Surrogate-model predictions

With ML-predicted r2SCAN+rVV10, we obtain for tetragonal CdGeAs2 (101) grown on tetragonal Ba2ZnN2 (110) a work of interfacial separation of 0.81 J m-2. With ML-predicted r2SCAN+rVV10, we obtain for Pnma Ni2Si(100) on P4/mbm YB4(001) a work of interfacial separation of 3.54 J m-2. With ML-predicted r2SCAN+rVV10, we obtain for W (100) (Im-3m) grown on cubic V3Si (110) a work of interfacial separation of 5.84 J m-2. With ML-predicted r2SCAN+rVV10, we obtain for TaN (11-20) (P-6m2) grown on orthorhombic BaI2 (001) (remark: this method failed a lab check: work of separation) a work of interfacial separation of 0.94 J m-2. Calculations on trigonal Ti2O (0001) grown on cubic NiSi2 (111) with ML-predicted r2SCAN+rVV10 yield a work of interfacial separation of 3.99 J m-2. Calculations on tetragonal CuAu (001) grown on hexagonal WN (10-10) with ML-predicted r2SCAN+rVV10 yield a work of interfacial separation of 2.71 J m-2. Calculations on cubic MgAu (110) grown on tetragonal Zr2Ni (110) with ML-predicted r2SCAN+rVV10 yield a work of interfacial separation of 2.64 J m-2. Calculations on hexagonal CaP (10-10) grown on rhombohedral InF3 (01-12) with ML-predicted r2SCAN+rVV10 yield a work of interfacial separation of 2.11 J m-2. Calculations on the Rh (111)/TaB (101) interface with ML-predicted r2SCAN+rVV10 (remark: this method has passed no lab check, and failed one on pairs that react) yield a work of separation (WoS) of 4.73 J m-2. With ML-predicted r2SCAN+rVV10, we obtain for trigonal Sc2C (10-10) grown on orthorhombic Ta3N5 (110) (remark: this method failed a lab check: work of separation) a work of interfacial separation of 4 J m-2. Calculations on hexagonal Mo2GaC (10-10) grown on cubic GdSb (100) with ML-predicted r2SCAN+rVV10 yield a work of interfacial separation of 1.84 J m-2. Calculations on orthorhombic BaCeO3 (010) grown on cubic GaSb (110) with ML-predicted r2SCAN+rVV10 yield a work of interfacial separation of 0.64 J m-2. Calculations on cubic Al (100) grown on rhombohedral CuInO2 (11-20) with ML-predicted r2SCAN+rVV10 (remark: this method failed a lab check: work of separation) yield a work of interfacial separation of 1.87 J m-2. Calculations on rhombohedral Sb (0001) grown on cubic Sc3InN (100) with ML-predicted r2SCAN+rVV10 yield a work of interfacial separation of 1.35 J m-2. With ML-predicted r2SCAN+rVV10, we obtain for cubic SnTe (110) grown on cubic Li2AgSb (110) a work of interfacial separation of 0.89 J m-2. Calculations on monoclinic CuAl (10-1) grown on cubic Ni (111) with ML-predicted r2SCAN+rVV10 yield a work of interfacial separation of 3.68 J m-2.